Crystal & Space group & System & Theory & Remark & Transition level above valence band (0/-1) [eV] \\
\hline
Al2BeF18Li10 & P4332 & vacancy on the lithium sublattice & ML-r2SCAN with HSE06 band edges & further charges may be stable & 2.71 \\
LiNaPdSe2 & Cmc21 & lithium antisite on the sodium site & ML-r2SCAN with HSE06 band edges & further charges may be stable & 1.53 \\
AsMgPSn & I212121 & gallium substituting for phosphorus & ML-r2SCAN+rVV10 with HSE06 band edges & further charges may be stable & 1.04 \\
As2Be & C2/c & tin substituting for arsenic & ML-r2SCAN with HSE06 band edges & further charges may be stable & 0.11 \\
GaO4Ta & P2/c & cobalt substituting for tantalum & ML-r2SCAN with HSE06 band edges & further charges may be stable & 1.56 \\
AlAs2Ga & I-42d & chromium substituting for gallium & ML-r2SCAN with HSE06 band edges & further charges may be stable & 1.03 \\
Ga4HgSb4Te & R3m & manganese substituting for mercury & ML-DD-RSH-CAM & further charges may be stable & 0.67 \\
AlInP2 & I-42d & nickel substituting for aluminum & ML-r2SCAN with HSE06 band edges & further charges may be stable & 0.92 \\
Sr4LaAsSe4 & I4/m & La vacancy & ML-DD-RSH-CAM & further charges may be stable & 0.93 \\
K2GeSe3 & P-1 & Br on Se's site & ML-r2SCAN+rVV10 with HSE06 band edges & further charges may be stable & 1.65 \\
Zn3BeTe4 & P-43m & Li on Zn's site & ML-HSE06 & further charges may be stable & 0.08 \\
AlLa3O6 & Cmc21 & magnesium substituting for aluminum & ML-r2SCAN with HSE06 band edges & further charges may be stable & 1.03 \\